CuPd(110) bonded to InTaO4(010) (wolframite type); ML-r2SCAN+rVV10 with HSE06 band edges; n-type Schottky barrier 2.20 eV
glassy Sb50Ge8Te42; ML-r2SCAN+D3 (remark: a learned potential made the glass); predicted band gap (tail states excluded) 0.93 eV
triclinic Ba2Zn3GaGe4 (space group P-1); ML-r2SCAN; formation energy per atom -0.42 eV atom⁻¹
amorphous Si78Pt22 oxide; ML-r2SCAN+rVV10 (remark: a learned potential made the glass); ΔEf -2.66 eV atom⁻¹